Throughout this document, values are a machine-learned model's estimates of what the named functional would produce, not calculations or measurements. Some random noise has been added.

The surrogate HSE06 result for the pairing energy (isolated neutral defects minus neutral pair, positive if bound) of one P atom in place of a host O atom directly beside N occupying one O site in bixbyite In2O3 is 1.5 eV.
Applied to the nearest-neighbour pair of a substitutional Na atom and one Pd atom in place of a host Si atom in silicon (remark: all defects neutral), surrogate HSE06 gives the defect-defect binding energy as 1.79 eV.
For the interfacial dopant segregation energy for interstitial Ta at the plane of contact between CrGe (FeSi type) and Si(111) (remark: an idealized interface), the surrogate r2SCAN value is -1.6 eV.
What does surrogate r2SCAN give for the interfacial dopant segregation energy of the Mg-on-Si substitution at the interface that Si(110) forms with Al (remark: an idealized interface)? -2.1 eV.
Applied to interstitial Pd placed at the Cr (bcc)-on-SiGe(110) interface (remark: an idealized interface), surrogate r2SCAN gives the segregation energy (energy change on moving the dopant from inside the semiconductor to its most stable interface site) as -2.3 eV.
